* non-crystalline Si–Mg–O–N (31.6 at.% Si, 8.4 at.% Mg, 36.6 at.% O and 23.4 at.% N): ML-HSE06 (remark: a learned potential made the glass) predicted band gap (tail states included) 4.37 eV
* non-crystalline La–Sr–O (27.2 at.% La, 16 at.% Sr and 56.8 at.% O): ML-r²SCAN (remark: a learned potential made the glass) predicted band gap (tail states included) 3.32 eV
* non-crystalline SiAsSe (atomic ratio Si:As:Se = 14:17:69): ML-HSE06 (remark: a learned potential made the glass) predicted Eg excluding tail states 2.49 eV
* non-crystalline Si–Al–Y–O–N (21.7 at.% Si, 8.8 at.% Al, 7.6 at.% Y, 49.5 at.% O and 12.4 at.% N): ML-r²SCAN (remark: a learned potential made the glass) predicted band gap (tail states included) 3.76 eV